Rb2SnBr2Cl2 (I4/mmm, #139) was studied in ML-r²SCAN+rVV10, where its distance to the next conduction band equals 0.0 eV. Within ML-r²SCAN+rVV10, K3TlH3S4O16F (P-1, #2) is found to have a distance to the next conduction band of 0.7 eV. Within ML-r²SCAN+rVV10, Si2S5 (Cmce, #64) is found to have a distance to the next conduction band of 0.1 eV. PrFe2Co3HF16 (P1, #1) was studied in ML-r2SCAN, where its distance to the next conduction band equals 0.1 eV.